Predictions of a model fitted to DFT for materials that may not exist (not first-principles results)

## amorphous La79Al11Ca10 oxide
ML-r2SCAN meta-GGA results
remark: a learned potential made the glass
static dielectric constant: 24